Estimates for ideal, clean interfaces

ML-estimated r2SCAN+rVV10 predicts that C(0001) [P6₃/mmc] deposited on LaPd₃(110) [Pm-3m] has a work of separation of 0.76 J/m². ML-estimated r2SCAN+rVV10 gives Pd₂Si(11-21) [P-62m] deposited on BaSiO₃(001) [P2₁2₁2₁] (remark: this method failed a lab check: work of separation) a work of separation of 1.15 J/m². ML-estimated r2SCAN+rVV10 predicts that Pd₃Sn(111) [Pm-3m] deposited on Na(110) [Im-3m] has a work of separation of 1.47 J/m². ML-estimated r2SCAN+rVV10 gives Ti₂AlC(0001) [P6₃/mmc] deposited on NiAs(10-11) [P6₃/mmc] a work of separation of 4.48 J/m². ML-estimated r2SCAN+rVV10 predicts that CuScO₂(10-10) [P6₃/mmc] deposited on MoS₂(0001) [P6₃/mmc] has a work of separation of 0.37 J/m². ML-estimated r2SCAN+rVV10 predicts that Pm-3m TiTc(110) on I4/m Ti5Te4(110) has a work of separation of 2.14 J/m². ML-estimated r2SCAN+rVV10 predicts that Cu₃Au(100) [Pm-3m] deposited on TiAl₃(101) [I4/mmm] has a work of separation of 3.47 J/m². ML-estimated r2SCAN+rVV10 gives Ba₃SnO(100) [Pm-3m] deposited on Ta₃AlC₂(0001) [P6₃/mmc] a work of separation of 2.06 J/m². ML-estimated r2SCAN+rVV10 gives CuAu(101) [P4/mmm] deposited on KErS₂(10-11) [R-3m] (remark: this method failed a lab check: work of separation) a work of separation of 0.81 J/m². ML-estimated r2SCAN+rVV10 predicts that TiO₂(100) [P4₂/mnm] deposited on GeS(100) [Pnma] has a work of separation of 0.36 J/m². ML-estimated r2SCAN+rVV10 gives F-43m GaP(110) on P21/c LaTaO4(100) a work of separation of 0.9 J/m². ML-estimated r2SCAN+rVV10 predicts that ThGe(100) [Fm-3m] deposited on Cu₃Sn(021) [Pmmn] has a work of separation of 2.11 J/m². ML-estimated r2SCAN+rVV10 predicts that Im-3m Fe(100) on P42/mmc PtS(101) (remark: this method failed a lab check: work of separation) has a work of separation of 2.52 J/m². ML-estimated r2SCAN+rVV10 predicts that CdAs₂(100) [I4₁22] deposited on LaCuOS(101) [P4/nmm] has a work of separation of 0.73 J/m². ML-estimated r2SCAN+rVV10 predicts that CuAl₂(110) [I4/mcm] deposited on YbPd(110) [Pm-3m] has a work of separation of 2.44 J/m². ML-estimated r2SCAN+rVV10 predicts that TiN(100) [Fm-3m] deposited on BiOCl(001) [P4/nmm] (remark: this method failed a lab check: work of separation) has a work of separation of 0.56 J/m². ML-estimated r2SCAN+rVV10 predicts that Imm2 Cu2SnTe3(010) on Fm-3m TaC(100) has a work of separation of 0.79 J/m². ML-estimated r2SCAN+rVV10 predicts that MgCu₂(110) [Fd-3m] deposited on Nb₃Al₂C(110) [P4₁32] has a work of separation of 3.26 J/m². ML-estimated r2SCAN+rVV10 gives PtSe₂(0001) [P-3m1] deposited on Rh(110) [Fm-3m] a work of separation of 1.94 J/m². ML-estimated r2SCAN+rVV10 gives NbAs(001) [I4₁md] deposited on ErMg(110) [Pm-3m] a work of separation of 3.27 J/m². ML-estimated r2SCAN+rVV10 predicts that TiN(100) [Fm-3m] deposited on HfIr₃(110) [Pm-3m] has a work of separation of 3.12 J/m². ML-estimated r2SCAN+rVV10 gives Li(110) [Im-3m] deposited on Ac(110) [Fm-3m] a work of separation of 1.12 J/m². ML-estimated r2SCAN+rVV10 predicts that P6/mmm LaCu2(10-11) on P42/nmc ZrO2(100) (remark: this method failed a lab check: work of separation) has a work of separation of 1.95 J/m². ML-estimated r2SCAN+rVV10 predicts that Pb(001) on top of InTaO₄(−111) (wolframite structure) (remark: this method failed a lab check: a work of adhesion's change between two substrates) has a work of separation of 0.48 J/m². ML-estimated r2SCAN+rVV10 gives Fm-3m TaN(100) on Pnnm CaBr2(110) (remark: this method failed a lab check: work of separation) a work of separation of 0.45 J/m². ML-estimated r2SCAN+rVV10 predicts that LaH₂(110) [Fm-3m] deposited on Mg₂Sn(110) [Fm-3m] (remark: this method failed a lab check: work of separation) has a work of separation of 1.22 J/m². ML-estimated r2SCAN+rVV10 gives Ti₅Si₃(0001) [P6₃/mcm] deposited on Mo(110) [Im-3m] a work of separation of 4.35 J/m². ML-estimated r2SCAN+rVV10 gives Pm-3m ThRh3(100) on P4/mmm MnGa(001) a work of separation of 4.8 J/m². ML-estimated r2SCAN+rVV10 gives K₂SnCl₆(110) [Fm-3m] deposited on Sr₃SiO(100) [Pnma] a work of separation of 1.36 J/m². ML-estimated r2SCAN+rVV10 gives V(110) on top of NiSi(210) (MnP structure) (remark: this method has passed no lab check, and failed one on pairs that react) a work of separation of 4.43 J/m². ML-estimated r2SCAN+rVV10 predicts that In₂Si₂O₇(110) [C2/m] deposited on PdF₄(010) [Fdd2] has a work of separation of 1.34 J/m². ML-estimated r2SCAN+rVV10 gives Sn(101) [I4₁/amd] deposited on CuAlS₂(110) [I-42d] (remark: this method failed a lab check: work of separation) a work of separation of 0.62 J/m².